A fitted model's guesses for real and hypothetical materials (not calculations):

When BaAg2SnSeS3 (Ama2) is calculated with ML-r²SCAN+rVV10, the Debye-averaged speed of sound is 2.0 km/s. We ran ML-r²SCAN+rVV10 on RbC$_2$As$_2$I$_3$ (No. 59) and found that its Debye-averaged speed of sound is 1.5 km/s.